Machine-learning estimates, not calculations

{"compound": "4H-SiC", "space_group": "P6_3mc", "system": "interstitial yttrium (Y_i) diffusion, triply positive", "method": "estimated r²SCAN", "migration barrier [eV]": 2.48}